Compound, Method, Remark, n-type Schottky barrier [eV]
1L-h-BN on an IrO2 (110) electrode, ML-r2SCAN+rVV10 with HSE06 band edges, this method failed a lab check, 4.0
1L-PdS2 on a Sn (101) electrode, ML-r2SCAN+rVV10 with HSE06 band edges, this method failed a lab check, 0.5